# Neural-network predictions for materials that may not exist (not first-principles results)

ML-r2SCAN+U run on Cu8F3O13 (Cm) finished: spin polarization of the density of states at the Fermi level = 61 %
ML-r2SCAN run on Cu10HfLa (Pmmm) finished: spin polarization of the density of states at the Fermi level = 0 %
ML-r2SCAN run on AgMn2O11 (I4/mcm) finished: spin polarization of the density of states at the Fermi level = 38 %
ML-r2SCAN run on FePdRhTi (F-43m) finished: spin polarization of the density of states at the Fermi level = -64 %